Rough figures, taken from calculations and perturbed at random.

The interface segregation energy E_seg with respect to bulk Si obtained with approximate HSE06 for Zn in place of Ge or Si at the interface of Si0.5Ge0.5 on Si(111) (1.95×10¹⁴ per cm²) (remark: the alloy is an ordered stand-in) is about -0.52 eV.
Based on approximate HSE06, the interface segregation energy E_seg with respect to bulk Ge for the Ge/Si(111) heterojunction with Zn on an interfacial Ge or Si site (incorporated dose: 1.95x10^14 at/cm2) is estimated at 0.12 eV.
Density functional theory with approximate r2SCAN puts the interface segregation energy E_seg with respect to bulk Ge for the Ge/Si(111) heterojunction with Se on an interfacial Ge or Si site (incorporated dose: 1.95x10^14 at/cm2) at about -0.13 eV.
Within the approximate r2SCAN approximation, the E_seg (relative to bulk GaAs) for Cu as an interstitial at the interface of Al0.25Ga0.75As on GaAs(001) (0.78×10¹⁴ per cm²) takes the value 0.0 eV.
The entry for B replacing Ga or In at the interface of In0.25Ga0.75As grown on GaAs(001) (incorporated dose: 0.78x10^14 at/cm2) records the approximate r2SCAN E_seg (relative to bulk In0.25Ga0.75As) as 0.12 eV.
Entry for Sb in place of Ge or Si at the interface of Si0.5Ge0.5 on Si(001) (1.69×10¹⁴ per cm²) (remark: the alloy is an ordered stand-in): approximate HSE06 E_seg (relative to bulk Si0.5Ge0.5) = about -0.04 eV.
Evaluating the interface segregation energy E_seg with respect to bulk Si for Sb in place of Si at the interface of GaP on Si(001) (1.69×10¹⁴ per cm²) with approximate HSE06 gives about 0.03 eV.
For interstitial H at the Ge/Si(110) interface (incorporated dose: 1.59x10^14 at/cm2), the interface segregation energy E_seg with respect to bulk Ge expected from approximate r2SCAN is about -0.06 eV.
For Bi incorporated on the As sublattice at the In0.5Al0.5As-on-In0.5Ga0.5As(001) interface (incorporated dose: 0.72x10^14 at/cm2), we find the approximate r2SCAN E_seg (relative to bulk In0.5Ga0.5As) to be 0.05 eV.
